crystal	space group	case	functional	remark	result
orthorhombic KLaSiO4	No. 62	(1 0 1) facet	ML-DFT (r2SCAN)	-	surface energy σ 0.78 J/m²
amorphous ZrO2 with a crystalline Sc overlayer, with 4.5 O/nm² at the interface	-	-	ML-DFT (r2SCAN)	a learned potential made the glass	rigid work of separation 4.84 J/m²
GaAs–Al0.5625Ga0.4375As0.1875Sb0.8125 heterointerface, pseudomorphic on InP(001)	-	-	ML-HSE06 with spin–orbit coupling	this method failed a lab check	conduction band step from GaAs to Al0.5625Ga0.4375As0.1875Sb0.8125 0.72 eV
triclinic SnTiV2O6	No. 1	-	ML-hybrid DFT (HSE06)	-	estimated band gap Eg 1.75 eV
cubic Ca2Ir	No. 225	-	ML-DFT (r2SCAN)	without LO-TO splitting	highest phonon wavenumber at q = 0 (without LO–TO splitting) 202 1/cm
Sn(IO3)4	P-1	N on O's site	ML-hybrid DFT (HSE06)	further charges may be stable	acceptor ionization energy (0/-1) 1.81 eV
Al0.1875Ga0.8125As0.9375Sb0.0625–Al0.75Ga0.25As0.6875Sb0.3125 heterointerface, pseudomorphic on InP(110)	-	-	ML-HSE06 with spin–orbit coupling	this method failed a lab check	conduction band step from Al0.1875Ga0.8125As0.9375Sb0.0625 to Al0.75Ga0.25As0.6875Sb0.3125 0.72 eV
glassy Si14Sb7Ga63Se16	-	-	an ML model of a learned potential	-	mass density (ρ) 4.70 g/cm^3
Ba5Ga4Se10	Fmm2	-	ML-r²SCAN and r²SCAN+rVV10	-	clamped-ion dielectric permittivity ε(∞) 5.97
orthorhombic BaZnAsC3	No. 38	-	ML-DFT (r2SCAN)	-	shear modulus μ 43.8 GPa
monolayer α-In2Se3 (octahedral In down) on Pd(111)	-	-	ML-r²SCAN+rVV10 with HSE06 band edges	this method failed a lab check	Schottky barrier Φn -0.20 eV
solid solution of manganese in copper at a temperature of 500 K	-	-	ML-DFT (r2SCAN)	-	Gibbs energy of GB segregation -0.24 eV
amorphous Sn65In23Zn12 oxide	-	-	ML-DFT (r2SCAN)	a learned potential made the glass	zero-frequency dielectric constant 15.0
rhombohedral NaGeO(OH)3	No. 148	(41-50) facet, from the bulk band edges	ML-hybrid DFT (HSE06)	-	ionization energy 8.13 eV
monoclinic TlPdF4	No. 15	-	ML-DFT (r2SCAN)	without LO-TO splitting	highest phonon wavenumber at q = 0 (without LO–TO splitting) 532 1/cm
YScB	P-43m	(111) surface	ML-RPBE	-	RPBE Ead(OOH) 1.34 eV